Estimates, from a fitted model

Columns: ML-estimated high-frequency dielectric constant; ML-estimated atomic volume Ω [Å³]; ML-estimated heat of formation [eV/atom]; ML-estimated Debye temperature [K]; ML-estimated highest zone-centre phonon frequency [wavenumbers]
Tb0.8Yb0.2FeO3 is 5.2, 11.48, -2.85, 486, 670
Na6Si3Ge8Se25 is 5.8, 26.5, -0.64, 186, 440
Rb3ReNCl7 is 2.9, 28.2, -1.43, 146, 800
CsAlTe2 is 4.5, 40.1, -1.01, 115, 360
Pb0.85Sn0.15S is 17, 25.9, -0.49, 202, 160
NbCl3.4Br0.6 is 4.7, 25.5, -1.40, 180, 410
Tl2MnO3 (space group P2_1/c, monoclinic) is 6.9, 16.20, -1.29, 205, 580
TbFe0.5Zn0.5O3 is 5.1, 11.36, -2.81, 418, 640
Rb2NaMg9P7 is 6.1, 23.5, -0.81, 373, 360
MnBi0.19Sb1.81Te4 (space group R-3m, rhombohedral) is 32, 30.3, -0.25, 168, 170
VBr5 is 5.4, 30.9, -0.72, 122, 380
BaIn2Se7B2 is 6.1, 25.5, -0.77, 183, 710
Al0.64Ga0.026In0.104B0.23N is 4.4, 10.18, -1.27, 807, 1000
CuRuO3 is 13, 10.14, -0.99, 434, 640
Nd4Ru3O12 is 7.4, 12.54, -2.57, 439, 670
In0.7Ga0.3Te0.99 is 14, 30.2, -0.39, 171, 180
Ag2CdSi3Se8 is 6.6, 24.3, -0.52, 198, 480
CaZr0.3Sn0.7O3 (space group P4mm, tetragonal) is 3.8, 12.60, -2.92, 547, 750
HgS0.73O0.27 (space group F-43m) is 8, 22.5, -0.30, 146, 430
CrGa0.82S1.18 (space group Pnnm, orthorhombic) is 11, 16.96, -0.67, 346, 390
SrIrSO6 is 4.0, 13.14, -1.81, 347, 1000
Rb6YPd3Br21 is 4.4, 32.5, -1.27, 124, 260
Dy2ZnO4 is 3.7, 14.20, -3.29, 384, 660
Al0.64In0.36N (space group P6_3mc, hexagonal) is 4.8, 12.05, -1.04, 620, 770
Ce3FeAlS7 is 5.8, 22.0, -1.94, 279, 440
TiBe4Se2S4 is 7.4, 16.91, -1.15, 408, 640
In2Ge2Te4Se is 18, 29.4, -0.33, 175, 210
ZnCl is 3.8, 24.3, -1.16, 183, 320
Pb0.8Sn0.2O is 6.4, 19.63, -1.25, 177, 520
Mg0.1Fe0.9Sb2O4 is 4.5, 15.55, -1.53, 269, 730
Sc3Y13S24 is 6.3, 22.7, -2.35, 330, 360
CaZn3GeP4 is 10, 19.68, -0.52, 371, 380